Approximate values from a learned model for materials that may not exist:

NaAcBe2H8 in P-3 by ML-r2SCAN meta-GGA -> hole effective mass in the ab plane 2.52 m_e
Na₃V₂MoO₈ in P3̄m1 by ML-r2SCAN+U -> hole effective mass in the ab plane 2.11 m_e
KBa₂Mo₃Cl₃F₉ in R3̄m by ML-r2SCAN+U -> hole effective mass in the ab plane 5.4 m_e
auric fluoride in P4/nmm by ML-r2SCAN+rVV10 -> hole effective mass in the ab plane 2.30 m_e
scheelite-type thorium orthogermanate by ML-r2SCAN meta-GGA -> hole effective mass in the ab plane 3.7 m_e
cadmium thioindate in I4̄2m by ML-r2SCAN meta-GGA -> hole effective mass in the ab plane 0.96 m_e
TeCO₃ in R3̄m by ML-r2SCAN+rVV10 -> hole effective mass in the ab plane 1.29 m_e
RbFeWO6 in P312 by ML-r2SCAN+U -> hole effective mass in the ab plane 4.3 m_e
CsNiAlF6 in P312 by ML-r2SCAN+U -> hole effective mass in the ab plane 24.2 m_e
Na₄MgU₃N₈ in R3̄m by ML-r2SCAN meta-GGA -> hole effective mass in the ab plane 1.70 m_e
Hf₇In₄Te₃S₁₆ in R3m by ML-r2SCAN meta-GGA -> hole effective mass in the ab plane 1.65 m_e
FrTlTe₂ in I4/mcm by ML-r2SCAN+rVV10 -> hole effective mass in the ab plane 0.76 m_e
La3MoO6 in R-3 by ML-r2SCAN meta-GGA -> hole effective mass in the ab plane 10.4 m_e
KSi₂O₃N in P6₃22 by ML-r2SCAN meta-GGA -> hole effective mass in the ab plane 4.8 m_e
Ca₂Y₃Sb₃O₁₄ in R3̄m by ML-r2SCAN meta-GGA -> hole effective mass in the ab plane 2.44 m_e
KLiMnSe₂ in I4̄m2 by ML-r2SCAN+rVV10 -> hole effective mass in the ab plane 1.66 m_e
tantalum dioxide fluoride in P6̄m2 by ML-r2SCAN meta-GGA -> hole effective mass in the ab plane 3.7 m_e
PbGa₆(SO₄)₄(OH)₁₂ in R3̄m by ML-r2SCAN+rVV10 -> hole effective mass in the ab plane 3.4 m_e
NaBaY(LaO₃)₂ in R3̄ by ML-r2SCAN meta-GGA -> hole effective mass in the ab plane 2.67 m_e
potassium bromoplatinite in P4/mmm by ML-r2SCAN+rVV10 -> hole effective mass in the ab plane 6.2 m_e
KCsCaCl₄ in I4mm by ML-r2SCAN+rVV10 -> hole effective mass in the ab plane 4.7 m_e
TiTcO4 in I41md by ML-r2SCAN meta-GGA -> hole effective mass in the ab plane 1.80 m_e
RbFeTaO₆ in P312 by ML-r2SCAN+U -> hole effective mass in the ab plane 5.3 m_e
TlHf₂F₇ in R3̄m by ML-r2SCAN meta-GGA -> hole effective mass in the ab plane 3.4 m_e